Estimates from a network trained on simulations for materials that may not exist (not simulated directly).

When the (102) facet of MgHg2Cd2Te5 (I-4m2) (from the bulk band edges) is calculated with ML-r2SCAN+rVV10, the ionisation energy is 5.36 eV.
We ran ML-r2SCAN on the (102) surface of In4AlN5 (I-4) (from the bulk band edges) and found that its ionisation energy is 5.53 eV.
We ran ML-HSE06 on the (11-20) facet of RbK2ScV2O8 (P-3m1) (from the bulk band edges) and found that its ionisation energy is 7.88 eV.
We ran ML-r2SCAN on the (01-11) surface of Dy2O2S (P-3m1) (from the bulk band edges) (remark: 4f levels left out) and found that its ionisation energy is 5.71 eV.
When the (201) facet of CsSH (Cmmm) (from the bulk band edges) is calculated with ML-HSE06, the ionisation energy is 4.89 eV.
When the (001) facet of Ge4Se3S (P2/c) (from the bulk band edges) is calculated with ML-r2SCAN+rVV10, the ionisation energy is 4.57 eV.
We ran ML-r2SCAN on the (3-1-21) facet of ScAl7O12 (R-3) (from the bulk band edges) and found that its ionisation energy is 7.39 eV.
When the (001) surface of SiAs2 (Pnma) (from the bulk band edges) is calculated with ML-r2SCAN+rVV10, the ionisation energy is 5.20 eV.
We ran ML-r2SCAN+U on the (11-20) surface of Gd7ScMo6O30 (R-3) (from the bulk band edges) and found that its ionisation energy is 6.42 eV.
When the (11-1) facet of Li2PbO2 (C2/c) (from the bulk band edges) is calculated with ML-r2SCAN, the ionisation energy is 4.51 eV.
When the (150) surface of Bi2OSe2 (Cmc21) (from the bulk band edges) is calculated with ML-r2SCAN, the ionisation energy is 5.14 eV.
When the (11-20) surface of KInSnP2 (R3m) (from the bulk band edges) is calculated with ML-HSE06, the ionisation energy is 3.93 eV.
We ran ML-r2SCAN on the (100) facet of CaCuTiSe3 (Cmcm) (from the bulk band edges) and found that its ionisation energy is 4.49 eV.
When the (001) surface of Si2NiO5 (P21/c) (from the bulk band edges) is calculated with ML-r2SCAN+U, the ionisation energy is 8.37 eV.
We ran ML-HSE06 on the (001) facet of GeH2 (P-1) (from the bulk band edges) and found that its ionisation energy is 5.77 eV.
When the (100) surface of MgP4O11 (P21/c) (from the bulk band edges) is calculated with ML-r2SCAN+U, the ionisation energy is 9.26 eV.
We ran ML-HSE06 on the (11-1) facet of Ga12H12CdBr2N6 (P-1) (from the bulk band edges) and found that its ionisation energy is 5.78 eV.
When the (22-1) surface of C2H8CaN8O6 (C2/c) (from the bulk band edges) is calculated with ML-r2SCAN+rVV10, the ionisation energy is 6.76 eV.
We ran ML-HSE06 on the (11-2) facet of TiIrSn (Cm) (from the bulk band edges) and found that its ionisation energy is 4.78 eV.
When the (120) surface of Ni2MnGeO6 (Pna21) (from the bulk band edges) is calculated with ML-HSE06, the ionisation energy is 7.60 eV.
We ran ML-r2SCAN+U on the (100) surface of Ba2Ga3Co2O2F15 (Fdd2) (from the bulk band edges) and found that its ionisation energy is 8.31 eV.
We ran ML-HSE06 on the (112) facet of BaZn2Sn2O7 (I4/mmm) (from the bulk band edges) and found that its ionisation energy is 6.70 eV.
When the (001) facet of Fr2Ge3Pb2Cl18 (P4/nmm) (from the bulk band edges) is calculated with ML-r2SCAN+rVV10, the ionisation energy is 6.93 eV.
When the (11-1) facet of AgSeCl (P-1) (from the bulk band edges) is calculated with ML-r2SCAN, the ionisation energy is 5.71 eV.
When the (100) facet of ThNiBi (F-43m) (from the bulk band edges) is calculated with ML-HSE06, the ionisation energy is 3.92 eV.
We ran ML-r2SCAN on the (010) facet of LiNO3 (Pnma) (from the bulk band edges) and found that its ionisation energy is 7.49 eV.
When the (10-12) facet of MgSiN2 (P6_3/mmc) (from the bulk band edges) is calculated with ML-HSE06, the ionisation energy is 6.05 eV.
We ran ML-r2SCAN on the (100) surface of C4H2P2OCl4 (P-421m) (from the bulk band edges) and found that its ionisation energy is 6.47 eV.
When the (010) surface of SrMnO2Se (Cmcm) (from the bulk band edges) is calculated with ML-r2SCAN, the ionisation energy is 5.88 eV.
When the (100) facet of Sc2Ti2O7 (Fd-3m) (from the bulk band edges) is calculated with ML-HSE06, the ionisation energy is 7.62 eV.
We ran ML-r2SCAN on the (111) surface of Fr2TlGdF6 (Fm-3m) (from the bulk band edges) and found that its ionisation energy is 5.25 eV.
We ran ML-HSE06 on the (0001) facet of Sr3CaTa2O9 (P-3m1) (from the bulk band edges) and found that its ionisation energy is 3.82 eV.